Estimates from a network trained on simulations for materials that may not exist (not simulated directly).

FrMoO2F3 (space group No. 131) by ML-HSE06 -> estimated VBM–CBM gap 4.84 eV
CaRuF5 (space group P21/c) by ML-HSE06 -> estimated VBM–CBM gap 2.67 eV
Hf3CuIrAuAl2Sb (space group No. 156) by ML-HSE06 -> estimated VBM–CBM gap 0.58 eV
CsAuTcCl6 (space group No. 149) by ML-HSE06 -> estimated VBM–CBM gap 2.64 eV
LiGaThCl6 (space group No. 163) by ML-HSE06 -> estimated VBM–CBM gap 4.42 eV
Mn12Zn6Ga2Pt3Rh17 (space group No. 12) by ML-HSE06 -> estimated VBM–CBM gap 0.00 eV
Ni2SnO4 (space group No. 74) by ML-G0W0 with spin-orbit coupling -> estimated VBM–CBM gap 2.45 eV
BeBi2Cu2O6 (space group No. 53) by ML-HSE06 -> estimated VBM–CBM gap 2.77 eV
Li2AcPbO5 (space group C2) by ML-DD-r2SCANH with spin-orbit coupling -> estimated VBM–CBM gap 3.50 eV
RbTlGeSeS2 (space group No. 12) by ML-HSE06 with spin-orbit coupling -> estimated VBM–CBM gap 2.38 eV
MnAlPS (space group No. 25) by ML-HSE06 -> estimated VBM–CBM gap 1.70 eV
InAl11Sb12 (space group Pmn21) by ML-HSE06 -> estimated VBM–CBM gap 1.52 eV
Ba6HfAs4S6 (space group No. 147) by ML-HSE06 -> estimated VBM–CBM gap 0.88 eV
Cs5Sc10Sb3As2O30 (space group No. 148) by ML-HSE06 -> estimated VBM–CBM gap 4.87 eV
RhPS (space group P1) by ML-HSE06 -> estimated VBM–CBM gap 1.93 eV
Sr20Po2Bi10Te3 (space group No. 122) by ML-GW (G₀W₀@r2SCAN) -> estimated VBM–CBM gap 1.13 eV